Crystal  Theory  Grain boundary segregation free energy [eV]
Ca in the Ir matrix (T = 500 K)  ML-r²SCAN  -1.52
Sr in Co at 450 K  ML-r²SCAN  -2.00